Estimates from a network trained on simulations (not simulated directly)

AlWN3 in P21/m by ML-r2SCAN -> maximum IR mode intensity 2654 km/mol
Sb4 Se2 Sn3 Te7 in P1 by ML-r²SCAN+rVV10 and r²SCAN -> maximum IR mode intensity 2432 km/mol